Machine-learning estimates (not calculations)

With ML-r2SCAN, we obtain for the a-HfO2/AlBe interface (remark: a learned potential made the glass; this method failed a lab check) a metal gate effective work function of 3.46 eV. Calculations on the a-Al2O3/crystalline Nb3Ni interface with ML-r2SCAN (remark: a learned potential made the glass; this method failed a lab check) yield a metal gate effective work function of 4.00 eV.